Within ML-r2SCAN, amorphous Te67Ba8S25 (remark: a learned potential made the glass) is found to have a static relative permittivity of 29.7. Ba-Hf-O-N glass (cation ratio Ba:Hf = 73:27, N/(N+O) = 0.06) was studied in ML-r2SCAN (remark: a learned potential made the glass), where its static relative permittivity equals 16.3. amorphous Ge28As21Se27S24 was studied in ML-r2SCAN (remark: a learned potential made the glass), where its static relative permittivity equals 10.6. amorphous Zn53Ge26Co21 oxide was studied in ML-r2SCAN (remark: a learned potential made the glass), where its static relative permittivity equals 11.6. amorphous 53SnO2–39ZnO–8ZrO2 (mol%) was studied in ML-r2SCAN (remark: a learned potential made the glass), where its static relative permittivity equals 15.3. Within ML-r2SCAN, amorphous Se15Sb41Si6S38 (remark: a learned potential made the glass) is found to have a static relative permittivity of 20.1. amorphous Ge29Ga28Te43 was studied in ML-r2SCAN (remark: a learned potential made the glass), where its static relative permittivity equals 19.0. Within ML-r2SCAN, amorphous 53.8Ta2O5–30.8TiO2–15.4TeO2 (mol%) (remark: a learned potential made the glass) is found to have a static relative permittivity of 20.7. Within ML-r2SCAN, amorphous 87SiO2–13BaO (mol%) (remark: a learned potential made the glass) is found to have a static relative permittivity of 5.46. amorphous Ga35As24S41 was studied in ML-r2SCAN (remark: a learned potential made the glass), where its static relative permittivity equals 12.0. Within ML-r2SCAN, amorphous 95.8ZrO2–4.2Y2O3 (mol%) (remark: a learned potential made the glass) is found to have a static relative permittivity of 23.8. amorphous 69.3ZnO–27.5Al2O3–3.3In2O3 (mol%) was studied in ML-r2SCAN (remark: a learned potential made the glass), where its static relative permittivity equals 10.6. Within ML-r2SCAN, amorphous P0.85Nb0.15O0.639N1.241 (remark: a learned potential made the glass) is found to have a static relative permittivity of 10.0. amorphous GaO0.396N0.736 was studied in ML-r2SCAN (remark: a learned potential made the glass), where its static relative permittivity equals 12.5. amorphous Hf0.5Sr0.5O0.644N0.571 was studied in ML-r2SCAN (remark: a learned potential made the glass), where its static relative permittivity equals 16.3. Within ML-r2SCAN, amorphous 34.7HfO2–15.6Al2O3–27.7TiO2–22ZnO (mol%) (remark: a learned potential made the glass) is found to have a static relative permittivity of 17.2. Within ML-r2SCAN, amorphous 42.9Ta2O5–37.1ZrO2–20WO3 (mol%) (remark: a learned potential made the glass) is found to have a static relative permittivity of 18.0. amorphous Ge29Nb15S56 was studied in ML-r2SCAN (remark: a learned potential made the glass), where its static relative permittivity equals 14.1. amorphous Ti38Ni32Te30 oxide was studied in ML-r2SCAN (remark: a learned potential made the glass), where its static relative permittivity equals 20.8. Within ML-r2SCAN, amorphous Sr86Cu14 oxide (remark: a learned potential made the glass) is found to have a static relative permittivity of 13.8. amorphous 86TeO2–14TiO2 (mol%) was studied in ML-r2SCAN (remark: a learned potential made the glass), where its static relative permittivity equals 24.3. amorphous Si0.64Y0.3Ta0.06O1.716N0.11 was studied in ML-r2SCAN (remark: a learned potential made the glass), where its static relative permittivity equals 8.7. amorphous 87SiO2–13Al2O3 (mol%) was studied in ML-r2SCAN (remark: a learned potential made the glass), where its static relative permittivity equals 4.36. amorphous Si51Hf34Y15 oxide was studied in ML-r2SCAN (remark: a learned potential made the glass), where its static relative permittivity equals 9.6.